Compound & Symmetry & Method & K$_{0}$ [GPa] \\
\hline
ZrZnGe & Pnma & ML-r2SCAN & 125 \\
Ti$_{9}$PdPt$_{38}$ & Amm2 & ML-r2SCAN & 255 \\